Estimates, from a fitted model

Lab notebook, p. 12: BiCo2AlNa8O9, ML-estimated refractive index = 1.75